# ML estimates for possibly hypothetical materials

Q: What does an ML model of a learned potential give for a-As9Sb13Se69Te9?
A: The mass density is 4.73 g/cc.

Q: What does ML-r2SCAN+rVV10 give for the (201) surface of Na2Sc3Te6 [C2/m]?
A: The surface energy is 0.43 J m⁻².

Task: estimate the ML-r2SCAN+rVV10 result for Ge3Se7S2 [R-3m].
Answer: estimated band gap 0.00 eV

Q: What does ML-r²SCAN give for the (01-12) surface of GaScO3 [R32]?
A: The surface energy is 1.36 J m⁻².

Task: estimate the ML-r²SCAN result for a neutral carbon monovacancy (V_C) in ZrAl2C2 [Cmmm] (C-rich).
Answer: E_form 1.46 eV

Q: What does ML-HSE06 + spin-orbit coupling give for the germanium–Al0.9375Ga0.0625As0.5P0.375Sb0.125 heterointerface, (001) orientation, at the in-plane lattice constant of Si0.4375Ge0.5625 (remark: this method failed a lab check)?
A: The conduction band offset (Al0.9375Ga0.0625As0.5P0.375Sb0.125 relative to Ge) is -0.26 eV.

Q: What does ML-r²SCAN give for EuSe (europium selenide) [Fm-3m]?
A: The bulk elastic modulus is 49.3 GPa.

Q: What does ML-r2SCAN+rVV10 give for Na12H16CuTa4O4 [P2_1/c]?
A: The bulk elastic modulus is 47.3 GPa.

Q: What does ML-r2SCAN+rVV10 give for the Cu3Au(111)/strontium orthotitanate (001) (K2NiF4 type) interface (remark: this method failed a lab check)?
A: The ideal work of separation is 0.93 J m⁻².

Q: What does ML-r²SCAN give for La4NiGa12 [Im-3m]?
A: The estimated band gap is 0.00 eV.

Q: What does ML-r²SCAN give for a film of Mo3Ga on Ga2AsSb(001)?
A: The energy per unit interface area is 1.40 J m⁻².

Q: What does ML-r2SCAN+rVV10 give for Mg3Ti2As8Se16O16 [P-1]?
A: The rigidity modulus is 13.9 GPa.

Q: What does ML-GGA-PBEsol give for Ba2LuPtO6 [Fm-3m]?
A: The intrinsic resistivity at 300 K is 70 μΩ cm.

Q: What does ML-HSE06 with spin-orbit coupling where it matters, over all directions give for TcGa2Sn [P42/mnm] (carriers: electrons)?
A: The CBM effective mass is 0.60 m_e.

Q: What does ML-r²SCAN give for the (001) surface of Li3BiGe2O7 [Cm]?
A: The surface energy is 0.61 J m⁻².

Task: estimate the ML-HSE result for Nb on Hf's site in Tl2HfSe3 [P21/m] (remark: further charges may be stable).
Answer: ε(1+/0) − Ev 0.18 eV

Q: What does ML-r2SCAN with HSE06 band edges give for a film of HfIr3 on AlGaAs2(001) (remark: this method failed a lab check)?
A: The Schottky barrier height for electrons is 0.83 eV.

Q: What does ML-r²SCAN give for Li5La13Cu3Rh [I-4]?
A: The bulk elastic modulus is 28.5 GPa.

Q: What does ML-r2SCAN+U give for Ca30NiMnO32 [P4/mmm]?
A: The mh* is 19.5 m_e.

Q: What does ML-r²SCAN give for RePtS [Pmn21]?
A: The ΔEf is -0.22 eV/atom.

Q: What does ML-HSE give for a lithium substitutional on magnesium (Li_Mg) in SrMg3Bi4O12 [Cmc2_1] (remark: further charges may be stable)?
A: The acceptor ionization energy (0/1−) is 0.36 eV.

Task: estimate the ML-r²SCAN result for a neutral O vacancy in LaGaPt3O9 [R-3] (O-rich).
Answer: E_form 2.56 eV

Task: estimate the ML-HSE result for a phosphorus substitutional on potassium (P_K) in K2Na4Be2O5 [P4_2/mnm] (remark: further charges may be stable).
Answer: ε(1+/0) − Ev 2.66 eV

Task: estimate the ML-r²SCAN result for the (20-1) surface of Li4Ni3Ga2Te9 [C2].
Answer: workfunction 4.92 eV